{"compound": "Sc4Au3Zn3", "space_group": "P4/mmm", "system": "neutral Zn vacancy, Zn-rich", "method": "ML-DFT (r2SCAN)", "formation energy [eV]": 1.2}
{"compound": "ordered Zn0.5Cd0.5GeN2", "space_group": "P3", "system": "neutral Zn vacancy (VZn), at the Zn-rich extreme", "method": "ML-DFT (r2SCAN)", "formation energy [eV]": 5.0}
{"compound": "V2N", "space_group": "P-3m1", "system": "neutral vanadium vacancy (Vac(V)), at the V-rich extreme", "method": "ML-DFT (r2SCAN)", "formation energy [eV]": 2.6}
{"compound": "Cd4TeSe3", "space_group": "I-42m", "system": "neutral Se vacancy, Se-rich", "method": "ML-r2SCAN+rVV10", "formation energy [eV]": 3.0}
{"compound": "Co2HgSnTe4", "space_group": "I-42m", "system": "neutral Hg vacancy (VHg), at the Hg-rich extreme", "method": "ML-r2SCAN+rVV10", "formation energy [eV]": 0.5}
{"compound": "Pb2NpO5", "space_group": "Immm", "system": "neutral O vacancy (VO), at the O-rich extreme", "method": "ML-r2SCAN+rVV10", "formation energy [eV]": 3.5}
{"compound": "Ba3Ni7Al2", "space_group": "R-3m", "system": "neutral Al vacancy, Al-rich", "method": "ML-DFT (r2SCAN)", "formation energy [eV]": 2.0}
{"compound": "TiAlSi2", "space_group": "P-3m1", "system": "neutral Si vacancy, Si-rich", "method": "ML-DFT (r2SCAN)", "formation energy [eV]": 0.7}
{"compound": "IrCu3", "space_group": "Pm-3m", "system": "neutral Ir vacancy (VIr), at the Ir-rich extreme", "method": "ML-DFT (r2SCAN)", "formation energy [eV]": 0.7}
{"compound": "Cu2Ti7O6", "space_group": "C2/m", "system": "neutral Cu vacancy (VCu), at the Cu-rich extreme", "method": "ML-DFT (r2SCAN)", "formation energy [eV]": 1.2}
{"compound": "CaAg2Te2", "space_group": "Pnma", "system": "neutral Ca vacancy (VCa), at the Ca-rich extreme", "method": "ML-r2SCAN+rVV10", "formation energy [eV]": 4.1}
{"compound": "BaSnAs", "space_group": "P4/nmm", "system": "neutral Ba vacancy, Ba-rich", "method": "ML-r2SCAN+rVV10", "formation energy [eV]": 4.3}
{"compound": "SrGaSi", "space_group": "P-6m2", "system": "neutral Ga vacancy (VGa), at the Ga-rich extreme", "method": "ML-DFT (r2SCAN)", "formation energy [eV]": 1.0}
{"compound": "ScMg2Ir2", "space_group": "Cmmm", "system": "neutral Sc vacancy, Sc-rich", "method": "ML-DFT (r2SCAN)", "formation energy [eV]": 4.2}
{"compound": "TePt8", "space_group": "I4/mmm", "system": "neutral Pt vacancy (VPt), at the Pt-rich extreme", "method": "ML-DFT (r2SCAN)", "formation energy [eV]": 0.0}
{"compound": "Gd(IO3)3", "space_group": "P21/c", "system": "neutral O vacancy (VO), at the O-rich extreme", "method": "ML-DFT (r2SCAN)", "formation energy [eV]": 1.7}